Values estimated by a neural network (not simulated directly)

When BaDyFe4O7 (10-11) in R3, no. 146 is calculated with ML-r2SCAN+U+rVV10 (remark: 4f levels left out), the ionisation energy is 3.74 eV.